Estimated by a model fitted to DFT

With ML-estimated r²SCAN+rVV10, we obtain for I41/amd Zr9S2(001) on Fm-3m HfC(100) a work per unit area to separate the interface into two free surfaces of 2.7 J/m^2.
With ML-estimated r²SCAN+rVV10, we obtain for Cmcm Fe3Al2Si4(010) on P-6m2 WC(10-11) a work per unit area to separate the interface into two free surfaces of 4.3 J/m^2.
Calculations on a tetragonal CuAu(001)/tetragonal CuGaTe<sub>2</sub>(110) stack with ML-estimated r²SCAN+rVV10 (remark: this method failed a lab check: work of separation) yield a work per unit area to separate the interface into two free surfaces of 1.7 J/m^2.
Calculations on a monoclinic NbSb<sub>2</sub>(001)/orthorhombic Cr<sub>3</sub>C<sub>2</sub>(001) stack with ML-estimated r²SCAN+rVV10 yield a work per unit area to separate the interface into two free surfaces of 3.8 J/m^2.
Calculations on a tetragonal MgF<sub>2</sub>(101)/orthorhombic Sc<sub>2</sub>Te<sub>3</sub>(001) stack with ML-estimated r²SCAN+rVV10 yield a work per unit area to separate the interface into two free surfaces of 0.6 J/m^2.
Calculations on a tetragonal ZrS(001)/tetragonal Hf<sub>3</sub>Te<sub>2</sub>(001) stack with ML-estimated r²SCAN+rVV10 yield a work per unit area to separate the interface into two free surfaces of 0.7 J/m^2.
Calculations on a cubic InAs(100)/cubic InP(100) stack with ML-estimated r²SCAN+rVV10 yield a work per unit area to separate the interface into two free surfaces of 3.2 J/m^2.
Calculations on an orthorhombic ZnSiN<sub>2</sub>(010)/rhombohedral B(01-12) stack with ML-estimated r²SCAN+rVV10 yield a work per unit area to separate the interface into two free surfaces of 4.5 J/m^2.
Calculations on a cubic VN(100)/trigonal La<sub>2</sub>O<sub>3</sub>(0001) stack with ML-estimated r²SCAN+rVV10 (remark: this method failed a lab check: work of separation) yield a work per unit area to separate the interface into two free surfaces of 0.9 J/m^2.
Calculations on Fm-3m Ir(110) on Pm-3m MgPd(100) with ML-estimated r²SCAN+rVV10 yield a work per unit area to separate the interface into two free surfaces of 3.8 J/m^2.
Calculations on a B1 NdSb(100)/hexagonal MoC(10-10) stack with ML-estimated r²SCAN+rVV10 yield a work per unit area to separate the interface into two free surfaces of 2.2 J/m^2.
With ML-estimated r²SCAN+rVV10, we obtain for C2/m NbSb2(10-1) on Fd-3m LuIr2(111) a work per unit area to separate the interface into two free surfaces of 2.4 J/m^2.
Calculations on a tetragonal TiAl<sub>3</sub>(001)/cubic Si(100) stack with ML-estimated r²SCAN+rVV10 (remark: this method failed a lab check: work of separation) yield a work per unit area to separate the interface into two free surfaces of 3.8 J/m^2.
With ML-estimated r²SCAN+rVV10, we obtain for an orthorhombic BaAg<sub>2</sub>(011)/spinel ZnCr<sub>2</sub>O<sub>4</sub>(111) stack (remark: this method failed a lab check: work of separation) a work per unit area to separate the interface into two free surfaces of 1.8 J/m^2.
Calculations on a cubic LaTe(100)/tetragonal TaMoN(001) stack with ML-estimated r²SCAN+rVV10 yield a work per unit area to separate the interface into two free surfaces of 1.1 J/m^2.
With ML-estimated r²SCAN+rVV10, we obtain for Fm-3m Ni(111) on R-3m RbLaS2(10-14) (remark: this method failed a lab check: work of separation) a work per unit area to separate the interface into two free surfaces of 1.3 J/m^2.